Estimates for ideal, clean interfaces

Ta(110) on MoO2(010) (tugarinovite structure)
functional: surrogate r²SCAN+rVV10
remark: this method has passed no lab check, and failed one on pairs that react
ideal work of separation: 3.86 J m-2

cobalt aluminide (110)/bixbyite-type scandium oxide (110) stack
functional: surrogate r²SCAN+rVV10
remark: this method failed a lab check: a work of adhesion's change between two substrates
ideal work of separation: 1.16 J m-2

Fd-3m SrPd2(111) on P3121 GaAsO4(0001)
functional: surrogate r²SCAN+rVV10
remark: this method failed a lab check: work of separation
ideal work of separation: 2.39 J m-2

palmierite-type strontium orthovanadate (0001) on top of hexagonal indium nitride (11-20)
functional: surrogate r²SCAN+rVV10
ideal work of separation: 0.87 J m-2